Approximate values from a learned model for real and hypothetical materials (not first-principles results).

Sr8Hg4OF2 (space group I4/mmm), (100) surface / ML-DFT-r2SCAN / surface energy γ: 0.51 J/m²